These calculated values have been blurred a little, so none is exact

approximate HSE06 run on α-Al2O3, complex of Cl in place of one O atom and a N atom occupying an O site (remark: Cl_O–N_O(+4) may not be converged; the host may rearrange around Cl_O–N_O(+4); N_O(+4) may not be converged) finished: binding energy with the Fermi level at the valence band's top = -0.75 eV
approximate DFT-r2SCAN run on HfO2 [Pca21], vanadium migration by the interstitial mechanism, polar orthorhombic, charge +5 finished: energy barrier for migration along [0 0 1] = 1.71 eV
approximate HSE06 run on m-ZrO2, calcium on the zirconium site (remark: the host may rearrange around Ca_Zr(0)) finished: 0/-2 transition level relative to the CBM (downward) = 3.66 eV
approximate HSE06 run on zinc-blende GaAs [F-43m], Si-on-Ga substitution with an empty As lattice site as its nearest neighbour (remark: Si_Ga–v_As(-1) can rearrange into a lower defect; Si_Ga–v_As can rearrange into a lower defect; v_As can rearrange into a lower defect) finished: binding energy (positive if they attract) (Fermi level at the conduction band's bottom) = 0.75 eV